Machine-learning estimates, not calculations

* quartz (SiO2) [P3221], Mg_Si–O_i: ML-hybrid DFT (HSE06) binding energy (positive if they attract) (Mg_Si(-2) + O_i(-2) → Mg_Si–O_i(-4)) -2.44 eV
* monoclinic HfO2 [P21/c], Nb on Hf's site next to interstitial Li: estimated hybrid DFT (HSE06) binding energy (positive if they attract) (Nb_Hf(+1) + Li_i(+1) → Nb_Hf–Li_i(+2)) -0.09 eV
* 3C-SiC, Ge_Si–Te_Si: ML-estimated hybrid DFT (HSE06) binding energy (positive if they attract) (between neutral defects) -0.08 eV
* c-Si, Pt_Si–Mn_i: surrogate hybrid DFT (HSE06) binding energy (positive if they attract) (Fermi level at the conduction band's bottom) 1.46 eV
* α-Al2O3, As_Al–Sn_Al: estimated hybrid DFT (HSE06) binding energy (positive if they attract) (between neutral defects) 0.58 eV